{"formula": "orthorhombic ordered KRb₂AlAs₁.₅P₀.₅", "sg": "Ibam, orthorhombic", "xc": "ML-r2SCAN+rVV10 shifted to the HSE06 gap", "photon energy hν at the 1 per micron onset of direct absorption [eV]": 1.84}
{"formula": "Y2Pd5Ge2", "sg": "P4/mmm", "xc": "ML-DFT (r2SCAN)", "second-order elastic constant C13 [GPa]": 110}
{"formula": "orthorhombic LiNiAsO₄", "sg": "Cmcm, orthorhombic", "xc": "ML-DFT (r2SCAN)", "Eb (hole polaron) [meV]": 258}
{"formula": "Li6Th2Ti3SN8", "sg": "P222", "xc": "ML-DFT (r2SCAN)", "average LO phonon energy [meV]": 66.3}
{"formula": "MgPt2Si2", "sg": "P4/nmm", "xc": "ML-DFT (r2SCAN)", "ħω_p,min [eV]": 3.68}
{"formula": "tetragonal Nb₂FeNiSn₂", "sg": "I-42d, tetragonal", "xc": "ML-DFT (r2SCAN)", "average LO phonon energy [meV]": 38.0}
{"formula": "Al2Te2Se", "sg": "R3m", "xc": "ML-DFT (r2SCAN)", "r2SCAN gap without SOC [eV]": 1.90}
{"formula": "rhombohedral V₁₆Mo₁₆O₈₇Se", "sg": "R3m, rhombohedral", "xc": "ML-r2SCAN+rVV10", "longitudinal sound velocity [km s⁻¹]": 4.96}